Estimates, from a fitted model

# ML-estimated refractive index; ML-estimated highest phonon frequency [cm⁻¹]
Ca₀.₃₅Mg₀.₀₆₆Zn₀.₂₆₄Ba₀.₃₂F₂ = 1.48, 520
CaBr2O7H2 = 1.68, 1600
La₂NiCl₈ (C2/c) = 1.84, 310
Pb₀.₆Cd₀.₄F₂ = 1.69, 370
ScBSe₃ = 2.82, 830
(NH₄)₂PtBr₆ = 1.98, 2400
K₂Co₂S₃O₁₂ = 1.59, 1200
CaMgBaF₆ = 1.44, 520
Sr₄Ca₂GeSb₂O₅ = 2.52, 600
Rb₆MgSe₄O₁₆ = 1.57, 920
BeAlGeO₄(OH) = 1.71, 1800
Rb₄HBr₂F₁₅ = 1.46, 840
Ca₀.₀₀₈₈Mg₀.₀₂₆₃Zr₀.₀₃₅Al₀.₉₃N = 2.16, 820
germanium(II) chloride (GeCl₂) = 2.04, 310
HAl(SO4)2 (P321) = 1.56, 2100
Rb2Cd2Se3O12 = 1.65, 940
Lu₃ONS₂ = 2.43, 600
Zn₀.₉₅V₀.₀₅Al₂O₄ = 1.76, 770
RbPdCl₃ = 1.94, 330
Li₂C₀.₉₅N₀.₀₅O₃ = 1.53, 1600
Cl₄H₆S₃Se = 1.85, 2300
Zn₀.₀₀₃Cr₀.₀₀₂Cd₀.₉₉₇Fe₁.₉₉₈O₄ (Fd3̄m) = 2.31, 660
RbLa(TeO₄)₂ = 1.84, 800
Cl₃MnSn = 1.96, 280
cesium tetrafluoroberyllate (Cs₂BeF₄) = 1.43, 720
VPH₄O₃ = 1.83, 2800
Pb₀.₆₂₁Cd₀.₃Sr₀.₀₅₉₂Ba₀.₀₁₉₈F₂ = 1.72, 400
MnNb₃V₃IrO₁₈ = 2.24, 980
Li9Na3Sb4 = 2.95, 360
CsTi₂BO₆ = 2.12, 1200
GeGa₆Te₁₀ = 3.24, 260